glassy Si-Ca-O-N (cation ratio Si:Ca = 92:8, N/(N+O) = 0.25) / ML-r2SCAN+rVV10 (remark: a learned potential made the glass) / E: 102 GPa
glassy Ta0.64Sr0.26Ti0.1Ox / ML-r2SCAN+rVV10 (remark: a learned potential made the glass) / E: 79 GPa
amorphous Hf49Al25Sr18Ba8 oxide / ML-r2SCAN+rVV10 (remark: a learned potential made the glass) / E: 104 GPa
glassy Ge–Se–S (7 at.% Ge, 56 at.% Se and 37 at.% S) / ML-r2SCAN+rVV10 (remark: a learned potential made the glass) / E: 10.8 GPa
glassy Si-Zr-O-N (cation ratio Si:Zr = 95:5, N/(N+O) = 0.28) / ML-r2SCAN+rVV10 (remark: a learned potential made the glass) / E: 112 GPa
glassy La0.44Al0.37Ti0.19Ox / ML-r2SCAN+rVV10 (remark: a learned potential made the glass) / E: 95 GPa
glassy Al0.75Mg0.19B0.06Ox / ML-r2SCAN+rVV10 (remark: a learned potential made the glass) / E: 141 GPa
glassy Fe–B–Te (77 at.% Fe, 13 at.% B and 10 at.% Te) / ML-r2SCAN (remark: a learned potential made the glass; the modulus is about 15% above a fully relaxed glass's) / E: 117 GPa
glassy Ge–Sb–Se (17 at.% Ge, 12 at.% Sb and 71 at.% Se) / ML-r2SCAN+rVV10 (remark: a learned potential made the glass) / E: 15.0 GPa
glassy Ge–As–S (59 at.% Ge, 4 at.% As and 37 at.% S) / ML-r2SCAN+rVV10 (remark: a learned potential made the glass) / E: 48.4 GPa
glassy Al–H (74 at.% Al and 26 at.% H, mass density 2.056 g cm⁻³) / ML-r2SCAN+rVV10 (remark: a learned potential made the glass) / E: 83 GPa
amorphous B78Si22 at 2.171 g/cm³ / ML-r2SCAN+rVV10 (remark: a learned potential made the glass) / E: 195 GPa
amorphous Ge28Sb16As14Se42 / ML-r2SCAN+rVV10 (remark: a learned potential made the glass) / E: 26.7 GPa
glassy Si-W-Zr-O-N (cation ratio Si:W:Zr = 79:17:4, N/(N+O) = 0.05) / ML-r2SCAN+rVV10 (remark: a learned potential made the glass) / E: 62 GPa
glassy Hf–Ge–Sb–Se (16 at.% Hf, 19 at.% Ge, 40 at.% Sb and 25 at.% Se) / ML-r2SCAN+rVV10 (remark: a learned potential made the glass) / E: 43.3 GPa
amorphous W42In40Zn9Ga9 oxide / ML-r2SCAN+rVV10 (remark: a learned potential made the glass) / E: 64 GPa
glassy Ni–N (52 at.% Ni and 48 at.% N) / ML-r2SCAN (remark: a learned potential made the glass; the modulus is about 15% above a fully relaxed glass's) / E: 102 GPa
glassy As–Te–Se (8 at.% As, 56 at.% Te and 36 at.% Se) / ML-r2SCAN+rVV10 (remark: a learned potential made the glass) / E: 17.2 GPa
amorphous La64Ni17Mo14Hf5 oxide / ML-r2SCAN+rVV10 (remark: a learned potential made the glass) / E: 79 GPa
glassy Ga0.68Al0.25Sn0.07Ox / ML-r2SCAN+rVV10 (remark: a learned potential made the glass) / E: 129 GPa
glassy silicon hafnium oxide (Hf/(Si+Hf) = 0.07) / ML-r2SCAN+rVV10 (remark: a learned potential made the glass) / E: 69 GPa
melt-quenched amorphous Co–Fe–Nb–B (57 at.% Co, 13 at.% Fe, 13 at.% Nb and 17 at.% B) / ML-r2SCAN (remark: a learned potential made the glass; the modulus is about 15% above a fully relaxed glass's) / E: 176 GPa
glassy Te0.6Al0.19Sc0.11P0.1Ox / ML-r2SCAN+rVV10 (remark: a learned potential made the glass) / E: 54 GPa
glassy Ti0.54La0.39Te0.07Ox / ML-r2SCAN+rVV10 (remark: a learned potential made the glass) / E: 93 GPa
glassy Te0.42Zr0.2Ta0.19Ti0.19Ox / ML-r2SCAN+rVV10 (remark: a learned potential made the glass) / E: 73 GPa
melt-quenched amorphous Fe–Y–B (75 at.% Fe, 14 at.% Y and 11 at.% B) / ML-r2SCAN (remark: a learned potential made the glass; the modulus is about 15% above a fully relaxed glass's) / E: 106 GPa
glassy Ti0.34Nb0.24Zr0.21Si0.21Ox / ML-r2SCAN+rVV10 (remark: a learned potential made the glass) / E: 95 GPa
amorphous In67Mg25Si8 oxide / ML-r2SCAN+rVV10 (remark: a learned potential made the glass) / E: 109 GPa
amorphous Co48Al27Hf25 oxide / ML-r2SCAN+rVV10 (remark: a learned potential made the glass) / E: 130 GPa
glassy Ge–As–Te (5 at.% Ge, 36 at.% As and 59 at.% Te) / ML-r2SCAN+rVV10 (remark: a learned potential made the glass) / E: 19.5 GPa
glassy Al-B-O-N (cation ratio Al:B = 70:30, N/(N+O) = 0.24) / ML-r2SCAN+rVV10 (remark: a learned potential made the glass) / E: 149 GPa
amorphous Al39Si38Hf23 oxynitride with 25% N / ML-r2SCAN+rVV10 (remark: a learned potential made the glass) / E: 143 GPa